a-Ta11In10.3Sn9.9Zn3.1O65.8 | ML-r²SCAN+rVV10 (remark: a learned potential made the glass) | energy of formation from the elements -2.24 eV atom⁻¹
tetragonal Ge4MnFe in P4/mmm | ML-r2SCAN | plasma frequency ω_p 3.18 eV
InTaO4(010)/Ni(001) interface | ML-r²SCAN+rVV10 with HSE06 band edges | Φ_Bn 1.78 eV
C2/m NbAs2(20-1) on Fm-3m Na2S(111) | ML-r²SCAN+rVV10 with HSE06 band edges (remark: this method failed a lab check) | Φ_Bn 2.48 eV
orthorhombic Ba5As2OS in Cmc21, (0 1 0) surface plane, from the bulk band edges | ML-r2SCAN | VBM depth below vacuum 2.87 eV
a-Sn23.8Ge6.5Ga3.7O66 | ML-r²SCAN+rVV10 (remark: a learned potential made the glass) | energy of formation from the elements -1.74 eV atom⁻¹
fcc elemental tin, Pt in dilute solid solution | ML-r2SCAN | impurity solution energy relative to its pure element -0.47 eV
monoclinic Au4Zn5Al in C2/m | ML-r2SCAN | modulus of rigidity (G) 24.1 GPa
orthorhombic CaEu4C3P2 in Pnma | ML-r2SCAN | modulus of rigidity (G) 30.5 GPa
β-Al1.5In0.25Ga0.25O3/β-AlIn0.5Ga0.5O3 heterostructure on a (−201) β-Al0.5Ga1.5O3 substrate | an ML model of a dielectric-dependent hybrid+SOC (remark: this method failed a lab check) | conduction-band edge of β-AlIn0.5Ga0.5O3 above that of β-Al1.5In0.25Ga0.25O3 -0.76 eV
CaLa2PdO6 in R-3, (11-20) surface | ML-r2SCAN | VBM depth below vacuum 5.58 eV
amorphous gold-selenium (5 at.% Au and 95 at.% Se) | ML-r2SCAN (remark: a learned potential made the glass) | total dielectric constant (electronic + ionic) 9.5
orthorhombic PuTa13Ir3 in Cmc21 | ML-r2SCAN | plasma frequency ω_p 2.58 eV
monoclinic CsCaDySe3 in P21/c, Se-on-Cs antisite (Se_{Cs}), growth conditions most conducive to defect formation | ML-r²SCAN with HSE06 band edges (remark: further charges may be stable) | formation energy (E_F = E_g/2) 1.09 eV
BiOCl monolayer/PtTe | ML-r²SCAN+rVV10 | work of separation without relaxation 0.23 J/m²
film of CuAl(10-1) on Sr2TiO4(001) | ML-r²SCAN+rVV10 with HSE06 band edges (remark: this method failed a lab check) | Φ_Bn 0.02 eV
hexagonal holmium trihydroxide | ML-r2SCAN | effective hole mass 1.16 m0
RhSi(110)/CoAl(110) interface | ML-r²SCAN+rVV10 (remark: this method failed a lab check) | reversible work per unit area to separate the interface into two free surfaces 3.29 J/m²
Sb2O5 in P42/mbc, (201) surface | ML-r2SCAN | VBM depth below vacuum 7.65 eV
NbIr(101)/tetragonal HfO2(100) | ML-r²SCAN+rVV10 (remark: this method failed a lab check) | work per unit area to separate the interface into two free surfaces 2.24 J/m²
W3Cr electrode on amorphous ZrO2 | ML-r2SCAN (remark: a learned potential made the glass; this method failed a lab check) | metal gate effective work function 4.04 eV
BaTiO3 in R-3c, (10-11) surface, from the bulk band edges | ML-r2SCAN | VBM depth below vacuum 5.53 eV
orthorhombic Cd2Sb2O7 (cadmium pyroantimonate) in Imma | ML-r2SCAN | high-frequency relative permittivity 4.20
nickel-silicon metallic glass (84 at.% Ni and 16 at.% Si) | ML-r2SCAN (remark: a learned potential made the glass; the modulus is about 15% above a fully relaxed glass's) | elastic modulus 127 GPa